Estimates, from a fitted model

ML-estimated lattice parameter [ångströms]:
YbAuP2 (I4/mmm) | 3.86
ZnCuBi (F-43m) | 6.17
O7Pt2Sm2 (Fd-3m) | 10.3
LiPrS2 (R-3m) | 4.20
Nd0.85Ru0.24Fe3.76Sb12 (Im-3) | 9.5
Nb0.68Co0.32Pt (P4/mmm) | 3.41
YbPtAu (P-62m) | 5.96
Na3HoSi2S7 (P63/mcm) | 10.9
In2Ga (I4/mcm) | 6.6
CaSi2Ru2 (I4/mmm) | 4.15
Ba2MnAg2(SeS)2 (I4/mmm) | 5.32
Cs2RbGaCl6 (Fm-3m) | 11.1
CeAlO0.25Ge0.75 (I41md) | 4.68
Fe0.93Cr1.07O3 (R-3c) | 5.05
Li8N2O (I4_1md) | 4.95
KAsTeO6 (Fd-3m) | 9.2
LaAgN3 (I4/mmm) | 4.98
Sc0.95Yb0.05Co2 (Fd-3m) | 7.3
K1.5Na0.5PbMo2O8 (R-3m) | 7.0
RbSr2Ta3O10 (P4/mmm) | 4.01
Mg2BrN (R-3m) | 3.40
Hf0.2Nb0.8B2 (P6/mmm) | 3.15
BAu (Pm-3m) | 3.43
K3NbF8 (I4/mmm) | 6.06
Ni3Sn7 (Im-3m) | 7.4
HgMgCuGe (F-43m) | 7.1
K3HoP2O8 (P-3m1) | 6.03
Cu3MoO6 (Pa-3) | 8.4
HfAuGe (P-62m) | 5.17
Ag7O4 (P3m1) | 5.19
IrTlZr (P-62m) | 7.5
CeCo2B2N (I4/mmm) | 3.88